Neither calculated nor measured, every value below is a machine-learned model's estimate of what the named method would find. Some random noise has been added.

The short answer is that the ML-predicted r2SCAN relaxed work of adhesion for the Co(0001)/Mo2C(101) (ζ-Fe2N structure) interface with F at a dose of 9.4e14 cm^-2 (remark: not checked against measurements) is 0.3 J/m2.
ML-predicted r2SCAN | Sn(100) in contact with Mo2N(101) (anti-anatase structure) across an interface containing F impurities at 3.9e14 cm⁻² (remark: not checked against measurements) | relaxed separation energy per unit area | 0.8 J/m2
For an interstitial Hf atom directly beside Ta occupying one Ti site in rutile TiO2, the ML-predicted HSE06 neutral binding energy (referenced to the two isolated neutral defects, positive if pairing is favoured) is about -0.7 eV.
For the binding energy of substitutional Pd on the Ge site immediately neighbouring one C atom in an interstitial position in Ge (remark: all defects neutral), ML-predicted HSE06 yields about 1.7 eV.
For reference, the ML-predicted HSE06 pairing energy (isolated neutral defects minus neutral pair, positive if bound) for the H_i defect immediately neighbouring interstitial Sc in crystalline InGaZnO4, with Ga and Zn ordered in rows is -0.03 eV.
Method: ML-predicted r2SCAN; property: relaxed work of separation; structure: a layer of Pt(001) on a substrate of C54-type TiSi2(001) with H at 1.07 monolayer coverage sandwiched between them (remark: not checked against measurements); value: 2.6 J/m2.
The table lists the ML-predicted r2SCAN relaxed work of adhesion for a layer of Co(0001) on a substrate of N-ended δ-MoN-type MoN(11-20) with an amount of Cr equivalent to 0.19 ML sandwiched between them (remark: not checked against measurements) as 3.2 J/m².
Evaluating the segregation energy (final minus initial energy as the dopant leaves the semiconductor interior for the best interface site) for the Be_Si substitutional defect at the junction of PdGa5 (relaxed from COD 1522867) and Si(001) (remark: an idealized interface) with ML-predicted r2SCAN gives -1.78 eV.
ML-predicted r2SCAN | an overlayer of Rh(111) on corundum-type In2O3(0001) with 7.6 atoms of Cr per square nanometre at the buried interface (remark: not checked against measurements) | relaxed work of adhesion | 3.05 J/m²
Method: ML-predicted r2SCAN; property: interface segregation energy (lowest-energy interface site minus semiconductor bulk site); structure: Al at a site normally held by Si in the interfacial region of TaGe2/Si(001) (remark: an idealized interface); value: -1.1 eV.
